Surrogate-model predictions

Crystal & Space group & Case & Functional & Remark & Result \\
\hline
3C-SiC & - & scandium hopping between interstitial positions, q = +3 & ML-predicted r²SCAN & - & migration barrier 2.92 eV \\
cubic ZnS & - & Ge_Zn-Ta_Zn pair & ML-HSE & - & pair binding energy (isolated defects minus complex) for Ge_Zn[0] + Ta_Zn[0] → (Ge_Zn-Ta_Zn)[0] 0.36 eV \\
theta-Al2O3 & C2/m & Nb on Al's site next to Y on Al's site & ML-HSE & shallow levels aren't counted & trap level Et − Ev (0/-1) 6.07 eV \\
GaN & - & S_N-V_Ga pair & estimated HSE & shallow levels aren't counted & trap level Et − Ev (-1/-2) 1.89 eV \\
diamond cubic Si & Fd-3m & interstitial F next to interstitial Na & ML-estimated HSE & shallow levels aren't counted & trap level Et − Ev (+2/0) 0.32 eV \\
Ge & - & I_Ge-In_Ge pair & ML-predicted HSE & shallow levels aren't counted & trap level Et − Ev (+1/0) 0.62 eV \\
AlN & - & Nb_Al-H_i pair & ML-estimated HSE & shallow levels aren't counted & trap level Et − Ev (0/-1) 4.61 eV \\
Rh & - & rhodium-vacancy-assisted migration of rhodium-site indium & surrogate r²SCAN & - & migration barrier 2.07 eV \\
molybdenite (MoS2) & P6_3/mmc & Be_i-Cu_i pair & ML-estimated HSE & shallow levels aren't counted & trap level Et − Ev (+1/0) 1.23 eV \\
SnO2 & P42/mnm & C migration by the vacancy mechanism, rutile, on Sn's site, paired with a vacancy of Sn, charge -4 & ML-HSE & - & migration barrier 2.43 eV \\
ZnO & - & Mg_Zn-F_i pair & surrogate HSE & - & pair binding energy (isolated defects minus complex) for Mg_Zn[0] + F_i[-1] → (Mg_Zn-F_i)[-1] 0.3 eV \\
monoclinic ZrO2 & - & sulfur hopping between interstitial positions, q = 0 & ML-HSE & - & migration barrier 1.82 eV \\
monoclinic Ga2O3 & - & C_O-Cl_i pair & surrogate HSE & - & pair binding energy (isolated defects minus complex) for C_O[0] + Cl_i[0] → (C_O-Cl_i)[0] 1.01 eV \\
ordered ferroelectric Hf0.5Zr0.5O2 & - & iron hopping between interstitial positions, q = +3 & ML-predicted HSE & - & migration barrier 2.58 eV \\
diamond (C) & - & complex of nitrogen at a substitutional site and vanadium at a substitutional site & ML-estimated HSE & - & pair binding energy (isolated defects minus complex) for Fermi level in the middle of the gap 2.42 eV \\
monoclinic HfO2 & - & F_O-Be_i pair & ML-estimated HSE & - & pair binding energy (isolated defects minus complex) for Fermi level at the host's own trapped hole's level -0.45 eV \\
HfSiO4 & I4_1/amd & Ti_Si-Mn_i pair & ML-HSE & shallow levels aren't counted & trap level Et − Ev (-2/-3) 6.94 eV \\
GaAs & - & Ta_Ga-Mn_i pair & ML-predicted HSE & shallow levels aren't counted & trap level Et − Ev (+3/+2) 0.12 eV \\
bixbyite Y2O3 & - & cobalt hopping between interstitial positions, q = +3 & estimated r²SCAN & - & migration barrier 1.59 eV \\
rhombohedral LaAlO3 & - & Al_O-Sn_Al pair & ML-predicted HSE & shallow levels aren't counted & trap level Et − Ev (+1/0) 3.26 eV \\
2H-WS2 & P63/mmc & interstitial C next to interstitial Fe & ML-predicted HSE & - & pair binding energy (isolated defects minus complex) for C_i[0] + Fe_i[+1] → (C_i-Fe_i)[+1] 1.31 eV \\
rutile TiO2 & - & F_O-N_O pair & estimated HSE & - & pair binding energy (isolated defects minus complex) for F_O[+1] + N_O[+7] → (F_O-N_O)[+8] -0.44 eV \\
quartz (SiO2) & P3_221 & As_O-Se_O pair & ML-predicted HSE & - & pair binding energy (isolated defects minus complex) for As_O[+1] + Se_O[+1] → (As_O-Se_O)[+2] 1.32 eV \\
zinc-blende Si0.5Ge0.5 & - & B_Ge-Pt_Si pair, an ordered alloy & ML-HSE & shallow levels aren't counted & trap level Et − Ev (+1/0) 0.26 eV \\